Estimated by a model fitted to DFT

LaGaO₃(100)/Pb(001) interface / ML-predicted r2SCAN+rVV10 (remark: this method failed a lab check: a work of adhesion's change between two substrates) / work of separation 0.57 J/m²